Q: What does ML-r2SCAN+rVV10 shifted to the HSE06 gap give for Rb(HNO3)3(NO3) (R3)?
A: The Abbe number is 40.

Q: What does ML-r2SCAN shifted to the HSE06 gap give for Na4MoO5 (P-1)?
A: The Abbe number is 20.

Task: estimate the ML-r2SCAN shifted to the HSE06 gap result for Cs6Na4PdAu3F22 (C2).
Answer: Abbe number 28

Task: estimate the ML-r2SCAN shifted to the HSE06 gap result for Cs2O2H2SeCl4 (Cmc2_1).
Answer: Abbe number 16

Task: estimate the ML-r2SCAN shifted to the HSE06 gap result for Na20CdCu3B12O32 (P-1).
Answer: Abbe number 50

Q: What does ML-r2SCAN shifted to the HSE06 gap give for Rb2Te3O7 (P-1)?
A: The Abbe number is 25.

Q: What does ML-r2SCAN shifted to the HSE06 gap give for LiAg2PO4 (I-4)?
A: The Abbe number is 35.

Q: What does ML-r2SCAN shifted to the HSE06 gap give for K3YTa2O8 (P-3m1)?
A: The Abbe number is 44.